GaAuPd₄ in #154 by ML-DFT (r2SCAN) => interband imaginary permittivity ε″ at 3 eV 10.3
GdY₃O in #221 by ML-r²SCAN+rVV10 => electronic density of states at the Fermi level N(E_F) 0.80 per eV per atom
Si(110) contacted by W₅Si₃, with Pt segregated at the interface by ML-r²SCAN with HSE06 band edges (remark: this method failed a lab check) => p-SBH 0.45 eV
Be₃Mn₃Te₄Se₂ in #11 by ML-DFT (r2SCAN) => r2SCAN band gap without spin-orbit coupling 1.39 eV